Rough figures, taken from calculations and perturbed at random.

As for R-3c Al6Ge5(10-11) on R-3 CaPtF6(01-12), the work of separation with approximate r2SCAN+rVV10 comes out at about 3.51 J/m².
Using approximate DFT-r2SCAN, we find that the solute-vacancy binding energy (positive if they attract) for vacancy-mediated Ta diffusion on the Ir sublattice in fcc Ir (Fm-3m, #225) is about -0.16 eV.
For the hole barrier from the lower sheet into the upper of Mo0.75W0.25S2 on SnSe2 (remark: this method failed a lab check: barrier for holes), approximate r2SCAN+rVV10 with HSE06 band edges yields about -0.64 eV.
The approximate r2SCAN+rVV10 with HSE06 band edges electron barrier for a ruthenium(0001)/niobium pentoxide (110) stack is 1.1 eV.
The approximate DFT-r2SCAN segregation energy (from the interior of GaN) for Sb substituting for N at the AlN/GaN(0001) heterointerface (0.71 x 10^14 cm^-2) is 0.05 eV.
Our approximate r2SCAN+rVV10 with HSE06 band edges estimate of the hole barrier from the lower sheet into the upper for PbFI on HfSe2 (remark: this method failed a lab check: barrier for holes) is 1.18 eV.
